A machine-learned model estimated all of the following values to approximate the stated functional; they are not calculations or measurements. Some random noise has been added.

Checked the ML-estimated DFT (r2SCAN) interface segregation energy (referenced to the dopant inside the semiconductor, negative if the best interface site attracts it) for Bi occupying one Si site at the interface that SiGe(100) forms with VGe$_{2}$ (remark: an idealized interface) and got -1.43 eV.
The ML-estimated r²SCAN+rVV10 number for the work of adhesion (energy per area to part the interface into relaxed surfaces, leaving the impurity where the energy is lower) of Ti-terminated PbTiO$_{3}$(100) (tetragonal perovskite structure) covered first with 4.6e14 atoms/cm² of Mg and then with Au(111) (remark: this method failed a lab check: a work of adhesion's change between two substrates) is 2.2 J/m^2.
The value we adopt for the ML-estimated DFT (r2SCAN) interfacial dopant segregation energy of an extra Pt atom between lattice sites located at the Si(110)/W boundary (remark: an idealized interface) is -2.1 eV.
The entry for a defect pair of an Y-on-Si substitution and an O vacancy in quartz (SiO₂) (P3₂21, No. 154) records the ML-estimated hybrid DFT (HSE06) complex binding energy (positive = bound) for neutral pair from neutral constituents as about 3.6 eV.
The ML-estimated hybrid DFT (HSE06) neutral-state binding energy for the V_Se defect directly beside one Li atom adsorbed on the sheet in 1L-WSe$_{2}$ is about 2.0 eV.
For a system consisting of Ga on a host lattice site at the plane of contact between Sb and Ge(100) (remark: an idealized interface), the ML-estimated DFT (r2SCAN) interfacial dopant segregation energy is -0.7 eV.
[ML-estimated hybrid DFT (HSE06)] The binding energy Eb (energy cost of separating the pair) for neutral pair from neutral constituents for Pt in an interstitial position next to a Zn vacancy (Ptᵢ–V_{Zn}) in ZnTe (F4̄3m) is 2.95 eV.
